ML estimates for possibly hypothetical materials

ML-r²SCAN+rVV10 predicts that Mg9Te8RhS6 in R-3m has a plasma frequency of 2.21 eV.
ML-r2SCAN predicts that Al$_6$V$_{11}$Ga$_3$Si$_2$C$_2$ in R3, #146 has a plasma frequency of 1.80 eV.
ML-r2SCAN predicts that VFe$_2$Ni in P4/mmm, #123 has a plasma frequency of 4.47 eV.
ML-r2SCAN gives La$_3$V$_5$Co$_8$P$_8$ in P2$_1$/m, #11 a plasma frequency of 1.28 eV.